Crystal & Space group & Method & Square of the largest thickness-shear coupling factor k [%] \\
\hline
Ca$_4$Nb$_6$O$_{19}$ & I23 & ML-r2SCAN meta-GGA & 19.6 \\
CaMgH$_4$ & Cmc2$_1$ & ML-r2SCAN meta-GGA & 11.0 \\